Neural-network predictions.

1. LaPdAgSc2 (space group I-4m2): ML-DFT (r2SCAN) interband contribution to ε2 at 3 eV 8.0
2. BiAsS3 (space group Pnma), at 300 K: ML-r2SCAN+rVV10 frequency ω at which the normalized cumulative κL reaches 50% 31.9 1/cm
3. monoclinic C6H5NO4 (space group P21/c, #14): ML-r2SCAN+rVV10 shifted to the HSE06 gap absorption coefficient at 589 nm from direct transitions 0.0 per μm
4. rhombohedral ScSbO3 (space group R-3, #148): ML-DFT (r2SCAN) E(VB) − E(VB−1) 1.378 eV
5. LuCoAl (space group Pnma): ML-DFT (r2SCAN) magnitude of the spin polarization at the Fermi level 0.0 %
6. Zn2Ge3S8 (space group P4332), at 300 K: ML-DFT (r2SCAN) median heat-carrier lifetime 49 ps
7. orthorhombic Cs2Cu5Te5 (space group Cmcm, #63): ML-r2SCAN+rVV10 largest intraband plasma frequency 2.99 eV
8. monoclinic GaAl2N3 (space group Cc, #9), Fe_Ga: ML-hybrid DFT (HSE06) (remark: further charges may be stable) (+/0) thermodynamic transition level below the conduction band edge 3.99 eV
9. monoclinic MgPd (space group C2/m, #12): ML-DFT (r2SCAN) elastic constant C13 65 GPa
10. tetragonal KLiCe2O5 (space group I4/mcm, #140): ML-DFT (r2SCAN) e⁻ polaron binding energy 338 meV
11. BaZnCl4 (space group I41/a): ML-r2SCAN with spin–orbit coupling spin splitting of the conduction band 0.0 meV
12. orthorhombic MnAl2B (space group Pmmm, #47): ML-DFT (r2SCAN) cohesive energy (E_coh) 4.34 eV per atom
13. tetragonal EuIr4B4 (space group P42/n, #86): ML-DFT (r2SCAN) color coordinate L* 73.8
14. monoclinic SrGeV2O8(010) surface (space group C2/m, #12): ML-DFT (r2SCAN) occupied surface-state energy referenced to the valence band top 0.382 eV
15. Nb3Sb on InP(001): ML-r2SCAN with HSE06 band edges (remark: this method failed a lab check) barrier height ΦBp 0.96 eV
16. monoclinic C14H14I2Na2O5 (space group P2/c, #13): ML-r2SCAN+rVV10 shifted to the HSE06 gap estimated blueshift of the absorption onset from the bandgap 0.081 eV